Output of a DFT surrogate for real and hypothetical materials

With ML-r2SCAN meta-GGA, we obtain for tetragonal Cu4AgIn (#130) an imaginary part of the dielectric constant at a wavelength of 633 nm of 8.1. With ML-r2SCAN meta-GGA, we obtain for orthorhombic Pt2CoSe2 (#72) an imaginary part of the dielectric constant at a wavelength of 633 nm of 24.2. Calculations on rhombohedral Si4Zr3 (#166) with ML-r2SCAN meta-GGA yield an imaginary part of the dielectric constant at a wavelength of 633 nm of 23.3. Calculations on monoclinic Ag2ZnHf (#8) with ML-r2SCAN meta-GGA yield an imaginary part of the dielectric constant at a wavelength of 633 nm of 18.1. Calculations on trigonal Ag10Te (#147) with ML-r2SCAN+rVV10 yield an imaginary part of the dielectric constant at a wavelength of 633 nm of 14.5. Calculations on Te7GeSb2 (I4/mmm) with ML-r2SCAN meta-GGA yield an imaginary part of the dielectric constant at a wavelength of 633 nm of 17.0. With ML-r2SCAN meta-GGA, we obtain for NbNi2N3 (C2/m) an imaginary part of the dielectric constant at a wavelength of 633 nm of 18.1. Calculations on tetragonal Sr8Ni3MoRh4C3N (#107) with ML-r2SCAN meta-GGA yield an imaginary part of the dielectric constant at a wavelength of 633 nm of 12.2. Calculations on orthorhombic Ga15Ni8Ag6Au4 (#71) with ML-r2SCAN meta-GGA yield an imaginary part of the dielectric constant at a wavelength of 633 nm of 20.9. Calculations on tetragonal NbN4Zn3 (#123) with ML-r2SCAN meta-GGA yield an imaginary part of the dielectric constant at a wavelength of 633 nm of 2.3. With ML-r2SCAN+rVV10, we obtain for orthorhombic LaCu2Bi2 (#63) an imaginary part of the dielectric constant at a wavelength of 633 nm of 20.0. With ML-r2SCAN+rVV10, we obtain for La2PdPtSn4 (P-4m2) an imaginary part of the dielectric constant at a wavelength of 633 nm of 16.8. Calculations on monoclinic Cu2Au2Zn3 (#12) with ML-r2SCAN meta-GGA yield an imaginary part of the dielectric constant at a wavelength of 633 nm of 8.7. Calculations on RhMgAl3 (I-4m2) with ML-r2SCAN meta-GGA yield an imaginary part of the dielectric constant at a wavelength of 633 nm of 22.6. Calculations on Y4Ir3Ga (Pmm2) with ML-r2SCAN meta-GGA yield an imaginary part of the dielectric constant at a wavelength of 633 nm of 23.8. With ML-r2SCAN meta-GGA, we obtain for tetragonal WFeRu2C (#123) an imaginary part of the dielectric constant at a wavelength of 633 nm of 33.1. With ML-r2SCAN meta-GGA, we obtain for Mg3Ru2Zn2Ga4 (P-3m1) an imaginary part of the dielectric constant at a wavelength of 633 nm of 16.7. Calculations on tetragonal PbMn2Pd5 (#139) with ML-r2SCAN meta-GGA yield an imaginary part of the dielectric constant at a wavelength of 633 nm of 27.1. Calculations on cubic CuMn2S4 (#227) with ML-r2SCAN meta-GGA yield an imaginary part of the dielectric constant at a wavelength of 633 nm of 9.3. With ML-r2SCAN meta-GGA, we obtain for monoclinic Zr6Ta3TiBN9 (#11) an imaginary part of the dielectric constant at a wavelength of 633 nm of 9.1. Calculations on orthorhombic SrPtGa4 (#63) with ML-r2SCAN meta-GGA yield an imaginary part of the dielectric constant at a wavelength of 633 nm of 22.1. With ML-r2SCAN meta-GGA, we obtain for hexagonal Sr6In2P (#189) an imaginary part of the dielectric constant at a wavelength of 633 nm of 11.8. With ML-r2SCAN meta-GGA, we obtain for ErAgGe (P63mc) an imaginary part of the dielectric constant at a wavelength of 633 nm of 31.2. Calculations on rhombohedral Fe3W3In2 (#155) with ML-r2SCAN meta-GGA yield an imaginary part of the dielectric constant at a wavelength of 633 nm of 24.4. Calculations on rhombohedral Pt2Al3 (#166) with ML-r2SCAN meta-GGA yield an imaginary part of the dielectric constant at a wavelength of 633 nm of 13.5. With ML-r2SCAN meta-GGA, we obtain for orthorhombic La2Ni2In (#65) an imaginary part of the dielectric constant at a wavelength of 633 nm of 19.3. Calculations on monoclinic ScOGa2 (#10) with ML-r2SCAN meta-GGA yield an imaginary part of the dielectric constant at a wavelength of 633 nm of 21.5. Calculations on rhombohedral Fe5Co4Ge (#166) with ML-r2SCAN meta-GGA yield an imaginary part of the dielectric constant at a wavelength of 633 nm of 21.8. Calculations on rhombohedral Mn3NbS8 (#166) with ML-r2SCAN+rVV10 yield an imaginary part of the dielectric constant at a wavelength of 633 nm of 11.2. With ML-r2SCAN meta-GGA, we obtain for hexagonal BaGaC3 (#191) an imaginary part of the dielectric constant at a wavelength of 633 nm of 2.7. With ML-r2SCAN meta-GGA, we obtain for Sr3HfGaPd4 (C2/m) an imaginary part of the dielectric constant at a wavelength of 633 nm of 11.8. With ML-r2SCAN meta-GGA, we obtain for tetragonal ZrIr2Ga (#123) an imaginary part of the dielectric constant at a wavelength of 633 nm of 17.5.